Surrogate-model predictions for possibly hypothetical materials (not calculations).

TiMn3O8 (P1) / ML-HSE06 hybrid DFT / estimated E_g 2.89 eV